Output of a DFT surrogate for possibly hypothetical materials:

Within ML-r²SCAN, ZnAg3Sb8 (R-3, rhombohedral) is found to have an interband contribution to ε2 at 1 eV of 49.7.